Rough figures, taken from calculations and perturbed at random

We ran approximate HSE06 on the first-neighbour pair formed by an extra Na atom between lattice sites and C substituting for Si in alpha-quartz SiO2 (P3221) (remark: C_Si–Na_i can rearrange into a lower defect) and found that its binding energy in the neutral charge state is 1.53 eV.
We ran approximate HSE06 on Ga on Si's site next to Zn on Si's site in silicon and found that its binding energy of the neutral pair is 1.78 eV.
We ran approximate HSE06 on F substituting for O next to Hf on the La sublattice in hexagonal La2O3 and found that its charge transition level (+1/-1) below the conduction band minimum is 0.77 eV.
When O on the S sublattice in the first coordination shell of a vacancy left by a missing Mo atom in 2H-MoS2 (P63/mmc) is calculated with approximate HSE06 (remark: O_S–v_Mo(-3) may not be converged; at or just beyond a band edge in HSE06), the -2/-3 level, VBM-referenced is 1.18 eV.
When a nearest-neighbor pair of a Si_Ga substitution and lithium on the gallium site in β-Ga2O3 (C2/m) is calculated with approximate HSE06, the stabilization energy of the pair in Li_Ga(-2) + Si_Ga(+1) → Li_Ga–Si_Ga(-1) is 1.08 eV.
We ran approximate HSE06 on an empty Sb lattice site next to Te at a site normally held by Sb in zinc-blende GaSb (F-43m) (remark: Te_Sb–v_Sb can rearrange into a lower defect; v_Sb(-1) can rearrange into a lower defect; v_Sb can rearrange into a lower defect) and found that its pair binding energy (Te_Sb(+1) + v_Sb(-1) + 2 e⁻ → Te_Sb–v_Sb(-2)) is 0.59 eV.
When the La_Zr-V_O pair in HfZrO4 (Pc) (an ordered alloy) is calculated with approximate HSE06, the ε(0/-1) − E_V is 4.29 eV.
When C at a N site next to In on the Ga site in wurtzite GaN is calculated with approximate HSE06 (remark: the host may rearrange around C_N(+3)), the energy gain upon C_N(+3) + In_Ga(0) → C_N–In_Ga(+3) is 0.98 eV.
When a V_Zn vacancy beside lithium replacing a zinc atom in zinc-blende ZnSe is calculated with approximate HSE06 (remark: Li_Zn–v_Zn can rearrange into a lower defect), the -2/-3 level, VBM-referenced is 1.64 eV.
We ran approximate HSE06 on La in interstitial configuration in the +3 charge state in Al2O3 (R-3c) (corundum) (remark: r2SCAN's barrier changed by -0.49 eV from the smaller supercell to the larger, so it may not be converged in the cell's size; In r2SCAN a form with the displaced host atom further from the guest, or the host further rearranged, lies up to 0.6 eV below the lowest compact form) and found that its migration barrier (in all three dimensions) is 4.1 eV.
We ran approximate HSE06 on the B vacancy next to a single H interstitial in h-BN (P63/mmc) (remark: v_B(-3) may not be converged; v_B can rearrange into a lower defect) and found that its pair binding energy for a Fermi level at the conduction band's bottom is 1.53 eV.
We ran approximate HSE06 on Ti on the Si sublattice in the first coordination shell of the P_Si substitutional defect in β-Si3N4 (remark: some electrons of P_Si–Ti_Si(-5) may be the host's own; P_Si–Ti_Si(-5) may not be converged; some electrons of P_Si(-3) may be the host's own) and found that its binding energy for P_Si(-3) + Ti_Si(-2) → P_Si–Ti_Si(-5) is -0.95 eV.
We ran approximate HSE06 on one Sn atom in place of a host In atom directly beside the N_O substitutional defect in crystalline InGaZnO4, with Ga and Zn ordered in rows (remark: N_O–Sn_In(+5) may not be converged) and found that its E(+5/+1) − E_VBM is 0.68 eV.
We ran approximate HSE06 on the nearest-neighbour configuration of a single Cl atom replacing O and a single Zn atom replacing Cu in Cu2O (Pn-3m) (remark: Cl_O–Zn_Cu(+2) is lower with its parts further apart) and found that its +2/+1 level relative to the VBM is 0.43 eV.
We ran approximate HSE06 on tin at a gallium site paired with a vacant arsenic site in zinc-blende GaAs (F-43m) (remark: Sn_Ga–v_As can rearrange into a lower defect) and found that its E(+2/0) − E_VBM is 1.05 eV.
We ran approximate HSE06 on the Mg interstitial in charge state +2 in LaAlO3 (R-3c) (rhombohedral) (remark: 2 of the search's elastic bands or relaxations gave no result, which could hide a lower path) and found that its migration barrier (in all three dimensions) is 0.43 eV.